Output of a DFT surrogate for materials that may not exist (not simulated directly)

crystal; symmetry; system; method; E_f [eV]
tetragonal SnAl2MgAs4; I-42m, No. 121; neutral point defect Va_{As}, As-rich conditions; ML-DFT (r2SCAN); 3.06